ML-r²SCAN gives Na5PaS5 (space group C2/m) an estimated smallest direct gap including spin–orbit coupling (SOC) of 2.04 eV.

ML-r²SCAN predicts that Al2Fe16Si4Mo (space group P3_221) has a Fermi-level density of states of 0.607 per eV per atom.

ML-r²SCAN gives Ca5PtAu4 (space group P4/mmm) a single-crystal elastic constant C33 of 87 GPa.

ML-r²SCAN gives Mg2As2O7 (space group P-3) a zero-point energy (ZPE) of 79 meV/atom.